- Ag2ZnSiSe4 (I-42m): ML-r2SCAN meta-GGA r2SCAN gap without the coupling 0.88 eV
- Pt2Zn3 (Imma): ML-r2SCAN meta-GGA interband ε2 (5 eV) 7.23
- NaMn2NbAu2C2 (P4/mmm, tetragonal): ML-DFT (PBEsol) net magnetic moment 0.001 μB/atom
- Be3Ta2N4 (Cm, monoclinic): ML-r2SCAN meta-GGA density 9.3 g/cm³